Estimated by a model fitted to DFT

Si, C-Mn pair (C_Si–Mnᵢ) | surrogate hybrid DFT (HSE06) | binding energy (positive if they attract) (Fermi level at the valence band's top) -0.09 eV
HfSiO4 in I41/amd, P on Si's site next to W on Hf's site | ML-estimated hybrid DFT (HSE06) | binding energy (positive if they attract) (Fermi level at mid-gap) 0.17 eV